Estimates from a network trained on simulations for possibly hypothetical materials (not first-principles results)

Calculations on C12H14O4Se3 (P-1) with ML-r2SCAN+rVV10 shifted to the HSE06 gap yield a direct optical absorption onset E_onset at 10 μm⁻¹ of 3.49 eV.

Calculations on Ra4Ba3F14 (P-62m) with ML-r2SCAN shifted to the HSE06 gap yield a direct optical absorption onset E_onset at 10 μm⁻¹ of 9.33 eV.

With ML-r2SCAN+rVV10 shifted to the HSE06 gap, we obtain for Cu16 H30 N2 Ni1 Se10 (P-1) a direct optical absorption onset E_onset at 10 μm⁻¹ of 1.47 eV.

With ML-r2SCAN+rVV10 shifted to the HSE06 gap, we obtain for Ag1 Sc1 Se4 Zn2 (I-42m) a direct optical absorption onset E_onset at 10 μm⁻¹ of 3.30 eV.

Calculations on La3 O6 Ti1 (Cmc2_1) with ML-r2SCAN+U shifted to the HSE06 gap yield a direct optical absorption onset E_onset at 10 μm⁻¹ of 3.08 eV.

With ML-r2SCAN shifted to the HSE06 gap, we obtain for Ca2 O6 Pt1 Ti1 (I4/m) a direct optical absorption onset E_onset at 10 μm⁻¹ of 3.61 eV.

With ML-r2SCAN+rVV10 shifted to the HSE06 gap, we obtain for C12H14O4Mo3 (P-1) a direct optical absorption onset E_onset at 10 μm⁻¹ of 2.99 eV.

Calculations on F1 H5 Na6 (C2/m) with ML-r2SCAN shifted to the HSE06 gap yield a direct optical absorption onset E_onset at 10 μm⁻¹ of 5.66 eV.

With ML-r2SCAN+U shifted to the HSE06 gap, we obtain for Hf2V2Hg2WO11 (C2221) a direct optical absorption onset E_onset at 10 μm⁻¹ of 2.60 eV.

Calculations on O17 Zr9 (P-1) with ML-r2SCAN+U shifted to the HSE06 gap yield a direct optical absorption onset E_onset at 10 μm⁻¹ of 2.06 eV.

Calculations on Ag1 Cs6 I5 (P-4m2) with ML-r2SCAN+rVV10 shifted to the HSE06 gap yield a direct optical absorption onset E_onset at 10 μm⁻¹ of 3.36 eV.

With ML-r2SCAN+rVV10 shifted to the HSE06 gap, we obtain for C8H14ZnO12 (Amm2) a direct optical absorption onset E_onset at 10 μm⁻¹ of 5.05 eV.